Rough figures, taken from calculations and perturbed at random

According to approximate r2SCAN, interstitially diffusing K with charge +1 in zinc-blende ZnS (remark: The lowest form's or the saddle's largest moves, in the smaller cell and then in HSE06, add up to over 0.8 Å, so HSE06's value is less sure) has a migration barrier (in all three dimensions) of 0.25 eV. According to approximate r2SCAN, diffusing Pd interstitials [+2] in Ga2O3 in C2/m (β-phase) has a migration energy (along [0 1 0]) of 1.18 eV. At the approximate HSE06 level, Au interstitial with charge +3 in GeO2 in P42/mnm (rutile) shows a migration barrier (along [0 0 1]) of 1.09 eV. At the approximate HSE06 level, C on the O site paired with a O vacancy in the 0 charge state in In2O3 in Ia-3 (bixbyite) (remark: r2SCAN's barrier changed by -0.36 eV from the smaller supercell to the larger, so it may not be converged in the cell's size) shows a diffusion barrier (at least along [1 1 1]) of 2.24 eV. According to approximate r2SCAN, Si_int in charge state 0 in AlN in P63mc (wurtzite) has a hopping barrier for long-range diffusion (within the (0 0 1) plane) of 1.2 eV. At the approximate r2SCAN level, Ta on the Ti site paired with a Ti vacancy in TiSi2 in Fddd (C54) shows an energy barrier for diffusion (excluding formation) (in all three dimensions) of 4.31 eV. According to approximate HSE06, Al migration by the interstitial mechanism in SiO2 in P3221 (α-quartz, charge +3) has a kinetic barrier to long-range diffusion (along [0 0 1]) of 0.19 eV. At the approximate r2SCAN level, interstitially diffusing Cl [+1] in rutile TiO2 shows a rate-limiting migration barrier (along [0 0 1]) of 1.25 eV.